Estimates for ideal, clean interfaces

{"compound": "Fm-3m Pt(111) on I4/mmm Gd2BiO2(001)", "method": "estimated r2SCAN+rVV10", "work of interfacial separation [J/m^2]": 3.92}
{"compound": "film of Ir (001) on litharge-structured PbO (001)", "method": "estimated r2SCAN+rVV10", "remark": "this method failed a lab check: a work of adhesion's change between two substrates", "work of separation (WoS) [J/m^2]": 1.3}